Estimated by a model fitted to DFT

{"formula": "NdMg₂ (110) deposited on AgGaTe₂ (110)", "xc": "ML-predicted r2SCAN+rVV10", "remark": "this method failed a lab check: work of separation", "work of separation [J/m²]": 1.72}
{"formula": "TaSi₂ (0001) deposited on Li (111)", "xc": "ML-predicted r2SCAN+rVV10", "work of separation [J/m²]": 2.26}
{"formula": "Fm-3m GeTe(111) on P63/mmc SrAgP(10-12)", "xc": "ML-predicted r2SCAN+rVV10", "work of separation [J/m²]": 0.94}
{"formula": "Hf₅Ge₃ (0001) deposited on RuAl₂ (001)", "xc": "ML-predicted r2SCAN+rVV10", "remark": "this method failed a lab check: work of separation", "work of separation [J/m²]": 2.85}